Surrogate-model predictions

| Formula | Method | Remark | Interfacial work of separation [J m⁻²] |
|---|---|---|---|
| R$\bar{3}$m KErTe$_2$(10$\bar{1}$4)/Pm$\bar{3}$m TlCl(110) interface | surrogate r2SCAN+rVV10 | - | 0.43 |
| I4/mmm Pt$_2$Si(101)/Pnma MoGe$_2$(001) interface | surrogate r2SCAN+rVV10 | - | 2.96 |
| P2$_1$/m HfTe$_3$(001)/P3$_1$21 IrGe$_4$(10$\bar{1}$1) interface | surrogate r2SCAN+rVV10 | - | 0.51 |
| Fm$\bar{3}$m Fe$_3$Al(110)/C2/m Al$_2$O$_3$(100) interface | surrogate r2SCAN+rVV10 | this method failed a lab check: work of separation | 1.03 |
| Fdd2 Y$_3$Ge$_5$(001)/P4/nmm LaOF(001) interface | surrogate r2SCAN+rVV10 | this method failed a lab check: work of separation | 1.29 |
| Pt(111) on Sc-ended ScB2(11−21) (aluminium diboride structure) | surrogate r2SCAN+rVV10 | this method has passed no lab check, and failed one on pairs that react | 4.11 |
| P6/mmm YSi$_2$(10$\bar{1}$1)/Fm$\bar{3}$m Rh(100) interface | surrogate r2SCAN+rVV10 | - | 4.59 |
| Fm$\bar{3}$m Pd(100)/P$\bar{4}$m2 Si$_3$Ge(210) [diamond structure (310)] interface | surrogate r2SCAN+rVV10 | this method failed a lab check: work of separation | 4.09 |
| Cmce KO(010)/Pnma CaSc$_2$O$_4$(001) interface | surrogate r2SCAN+rVV10 | - | 0.83 |
| Fm$\bar{3}$m ZrN(100)/I4/m Nb$_{21}$S$_8$(100) interface | surrogate r2SCAN+rVV10 | - | 2.98 |
| Fm$\bar{3}$m ZrC(100)/F$\bar{4}$3m InP(110) interface | surrogate r2SCAN+rVV10 | this method failed a lab check: work of separation | 0.97 |
| P2$_1$/m Pt$_6$Si$_5$(001)/R$\bar{3}$m Bi(01$\bar{1}$2) interface | surrogate r2SCAN+rVV10 | - | 1.6 |
| Pnma Ru2Si(001) on P4/mmm Ca3BN3(110) | surrogate r2SCAN+rVV10 | this method failed a lab check: work of separation | 1.88 |
| Pnma Ni$_3$B(001)/P$\bar{3}$m1 Ag$_2$BaS$_2$(10$\bar{1}$1) interface | surrogate r2SCAN+rVV10 | this method failed a lab check: work of separation | 1.95 |
| I4/mmm Y$_2$BiO$_2$(101)/Pm$\bar{3}$n V$_3$Sb(110) interface | surrogate r2SCAN+rVV10 | - | 2.86 |
| Fd$\bar{3}$m C(100)/P4/nmm SnO(001) interface | surrogate r2SCAN+rVV10 | - | 2.81 |
| Fm$\bar{3}$m PbS(111)/Fm$\bar{3}$m Rb$_2$O(111) interface | surrogate r2SCAN+rVV10 | - | 0.95 |
| Imm2 Cu2SnTe3(010) on P21/m Pt6Si5(001) | surrogate r2SCAN+rVV10 | - | 1.5 |
| P6$_3$/mmc Ru(0001)/R$\bar{3}$m TlBiTe$_2$(0001) interface | surrogate r2SCAN+rVV10 | this method failed a lab check: work of separation | 0.98 |
| Fm$\bar{3}$m ZrB$_{12}$(110)/P$\bar{4}$m2 HgCdTe$_2$(112) [zincblende (110)] interface | surrogate r2SCAN+rVV10 | this method failed a lab check: work of separation | 1.41 |
| Fddd Ag2SO4(011) on Cmcm Sr2Ta2O7(010) | surrogate r2SCAN+rVV10 | - | 0.96 |
| Fm$\bar{3}$m Co(110)/P4/mmm MnPt(110) interface | surrogate r2SCAN+rVV10 | - | 4 |
| Pm$\bar{3}$m LuMg(110)/P6$_3$/mmc Mg(10$\bar{1}$1) interface | surrogate r2SCAN+rVV10 | - | 1.92 |
| Fm$\bar{3}$m Au(110)/R$\bar{3}$m SrCN$_2$(01$\bar{1}$2) interface | surrogate r2SCAN+rVV10 | this method failed a lab check: work of separation | 0.9 |